These calculated values have been blurred a little, so none is exact

Task: estimate the approximate HSE06 result for a nearest-neighbor pair of a Cr atom at an interstitial site and Ge substituting for Si in silicon.
Answer: binding energy associated with Ge_Si(0) + Cr_i(+1) → Ge_Si–Cr_i(+1) -0.13 eV

Task: estimate the approximate HSE06 result for N on O's site next to N on O's site in cuprite Cu2O.
Answer: binding energy of the -1 complex -0.23 eV

Q: What does approximate r2SCAN give for In migration by the vacancy mechanism in ZnSe (F-43m) (zinc-blende, on Zn's site, paired with a vacancy of Zn, charge -1)?
A: The rate-limiting migration barrier (in all three dimensions) is 1.21 eV.

Q: What does approximate HSE06 give for the Ge_Ga-N_O pair in β-Ga2O3?
A: The binding energy at E_F = the conduction band's bottom is 1.01 eV.

Q: What does approximate HSE06 hybrid DFT give for a pair made of a vanadium substitutional on Si and antisite C on the Si sublattice in 4H-silicon carbide (P63mc)?
A: The complex binding energy for neutral pair from neutral constituents (positive if bound) is -0.42 eV.

Task: estimate the approximate r2SCAN result for H_int in fluorite-type NiSi2 (remark: The final single points moved r2SCAN's barrier by +0.24 eV, so it depends on the k-points, or on which electronic state a run finds).
Answer: migration barrier (in all three dimensions) 0.81 eV

Task: estimate the approximate HSE06 result for the Be_Al-Hf_Al complex in wurtzite AlN.
Answer: binding energy of the neutral pair 4.83 eV

Task: estimate the approximate HSE06 result for the W_Hf substitutional defect directly beside substitutional Sr on the Hf site in monoclinic HfO2 (remark: the host may rearrange around Sr_Hf–W_Hf(+2)).
Answer: ε(+2/0) above the valence band maximum 1.16 eV

Task: estimate the approximate HSE06 result for a single C interstitial immediately neighbouring substitutional N on the C site in diamond.
Answer: energy lowering upon pairing, N_C(0) + C_i(-1) → N_C–C_i(-1) 5.78 eV

Q: What does approximate HSE06 give for a complex of antimony at a germanium site and a missing germanium atom in rutile GeO2 (remark: the host may rearrange around Sb_Ge–v_Ge(+3); a lower state of Sb_Ge–v_Ge(+3) may be missing; v_Ge(0) can rearrange into a lower defect; the host may rearrange around v_Ge(0); v_Ge can rearrange into a lower defect)?
A: The reaction energy gain for Sb_Ge(+1) + v_Ge(0) + 2 h⁺ → Sb_Ge–v_Ge(+3) is 1.77 eV.

Task: estimate the approximate HSE06 result for Al on Ga's site next to a vacancy of Zn in InGaZnO4 (P2/m) (an ordered alloy) (remark: the host may rearrange around Al_Ga–v_Zn(+1); a lower state of Al_Ga–v_Zn(+1) may be missing; Al_Ga–v_Zn can rearrange into a lower defect; the host may rearrange around v_Zn(+1); a lower state of v_Zn(+1) may be missing).
Answer: binding energy of the pair in charge state +1 -0.33 eV

Task: estimate the approximate r2SCAN result for interstitial Hf atoms, q = +2 in θ-Al2O3 (remark: r2SCAN's barrier changed by +0.30 eV from the smaller supercell to the larger, so it may not be converged in the cell's size).
Answer: long-range migration barrier (along [0 1 0]) 2.65 eV